| compound | space group | case | method | remark | result |
|---|---|---|---|---|---|
| monolayer WSSe (S side down)/TiTe2 interface | - | - | ML-r2SCAN+rVV10 | - | work of separation without relaxation 0.3 J m-2 |
| β-Al0.5In0.5GaO3/β-Al0.75In0.25GaO3 on β-Ga2O3(010) | - | - | an ML model of a dielectric-dependent hybrid + SOC | this method failed a lab check | ΔE_v (β-Al0.5In0.5GaO3 relative to β-Al0.75In0.25GaO3) 0.2 eV |
| C4H8MoNO3S2 (001) | P21 | - | an ML model of the study of adsorption in HSE06 (starting from r2SCAN's structures) | - | hydrogen adsorption energy calculated with the HSE06 hybrid functional 0.1 eV |
| GdBS3 | Pna21 | temperature: 300 | ML-r2SCAN | - | κ_L (avg., isotopically pure, 300 K, r2SCAN-BTE) 1.8 W/m-K |
| AuIn2 on β-Ga2O3(-201) | - | - | ML-r2SCAN with HSE06 band edges | this method failed a lab check | Schottky barrier height for electrons 0.5 eV |
| interface between amorphous Zr3N4 and GaN | - | - | ML-r2SCAN with hybrid band edges | a learned potential made the glass; this method failed a lab check | conduction band offset (Zr3N4 relative to GaN) 0.0 eV |
| Sn12Ge12O47S | Amm2 | - | ML-r2SCAN | without LO-TO splitting | top zone-centre optical mode 866 cm-1 |
| Ru2IrO7 | R-3 | - | ML-r2SCAN+rVV10 | - | estimated energy band gap 0.0 eV |